Surrogate-model predictions

{"compound": "RuAl(110) on BN(110) (zinc blende structure)", "method": "ML-r2SCAN+rVV10", "remark": "this method failed its lab check", "interface separation energy [J m⁻²]": 2.37}
{"compound": "hexagonal Be (10-10) grown on cubic YZn (100)", "method": "ML-r2SCAN+rVV10", "work of separation per unit area [J m⁻²]": 3.18}
{"compound": "hexagonal V2AlC (10-10) grown on trigonal Sc2C (0001)", "method": "ML-r2SCAN+rVV10", "work of separation per unit area [J m⁻²]": 2.18}
{"compound": "hexagonal YGa2 (10-11) grown on tetragonal CoSn2 (100)", "method": "ML-r2SCAN+rVV10", "work of separation per unit area [J m⁻²]": 1.57}
{"compound": "Fm-3m Ag(110) on R-3m PtTe(0001)", "method": "ML-r2SCAN+rVV10", "work of separation per unit area [J m⁻²]": 1.16}
{"compound": "SiO2 (101) (I-42d) grown on trigonal GaAsO4 (0001)", "method": "ML-r2SCAN+rVV10", "work of separation per unit area [J m⁻²]": 2.87}
{"compound": "tetragonal BaNb7O9 (001) grown on cubic LaMg2 (110)", "method": "ML-r2SCAN+rVV10", "work of separation per unit area [J m⁻²]": 1.89}
{"compound": "trigonal ZrTe2 (0001) grown on orthorhombic ZrPtGe (101)", "method": "ML-r2SCAN+rVV10", "work of separation per unit area [J m⁻²]": 0.99}
{"compound": "rhombohedral InBO3 (10-14) grown on monoclinic HfZrO4 (001) [ferroelectric hafnia (100)]", "method": "ML-r2SCAN+rVV10", "work of separation per unit area [J m⁻²]": 1.38}
{"compound": "cubic LaMg (110) grown on cubic Y2Ti2O7 (110)", "method": "ML-r2SCAN+rVV10", "remark": "this method failed a lab check: work of separation", "work of separation per unit area [J m⁻²]": 1.48}
{"compound": "P-6m2 TaN(10-11) on I4/mcm AgAuF4(100)", "method": "ML-r2SCAN+rVV10", "remark": "this method failed a lab check: work of separation", "work of separation per unit area [J m⁻²]": 5.17}
{"compound": "hexagonal Nb5N6 (10-10) grown on tetragonal TmOI (001)", "method": "ML-r2SCAN+rVV10", "remark": "this method failed a lab check: work of separation", "work of separation per unit area [J m⁻²]": 0.91}